Machine-learning estimates, not calculations

Calculations on a cubic CeO₂(111)/rhombohedral Ba₂NF(0001) junction with surrogate r2SCAN+rVV10 yield a work of separation per unit area of 1.25 J m-2.
With surrogate r2SCAN+rVV10, we obtain for a tetragonal SnF₄(001)/orthorhombic KNbO₃(100) junction a work of separation per unit area of 0.39 J m-2.